Compound, Space group, Functional, Wavelength of the reflectance dip [nm]
monoclinic Pd18Sn4Ga3Y2, "P2/c, no. 13", ML-DFT-r2SCAN, 562